Approximate values from a learned model for real and hypothetical materials (not simulated directly)

titanium rhodium nitride (Ti6RhN4) [I4/mmm] | ML-DFT (r2SCAN) | resistivity ρ at 300 K 36 μΩ·cm
amorphous tantalum scandium oxide (Sc/(Ta+Sc) = 0.45) | ML-r2SCAN+rVV10 (remark: a learned potential made the glass) | energy of formation -3.4 eV per atom
Ti2ZnCu2Ni4Ir3 [I4mm] | ML-DFT (r2SCAN) | incompressibility 222 GPa
ordered Hf0.5Zr0.5Se2 [P-4m2], interstitial Hf (Hf_{i}) | ML-DD-RSH-CAM (remark: further charges may be stable) | charge-state transition level (1+/0) referenced to the VBM 1.0 eV
Bi(0001) on CeO2(111) (fluorite structure) | ML-r2SCAN+rVV10 with HSE06 band edges | electron barrier height 0.9 eV
calcium yttrium oxide (Ca3Y4O9) [R32], Y–Ca antisite pair, charge: 0 | ML-r2SCAN+rVV10 | defect formation energy E_form of a closely spaced antisite pair 0.1 eV
In0.25Al0.125Ga0.625As/GaAs0.9375P0.0625 on In0.4375Ga0.5625As(001) | ML-HSE06 + spin-orbit coupling (remark: this method failed a lab check) | valence band offset (In0.25Al0.125Ga0.625As relative to GaAs0.9375P0.0625) -0.1 eV
crystalline Zr3ScN4 gate electrode on a-ZrO2 | ML-DFT (r2SCAN) (remark: a learned potential made the glass; this method failed a lab check) | effective metal work function 3.4 eV